Sb(P3)3 [#2]; ML-r²SCAN+rVV10 shifted to the HSE06 gap; direct-transition absorption onset at α = 10 × 10⁴ cm⁻¹: 2.31 eV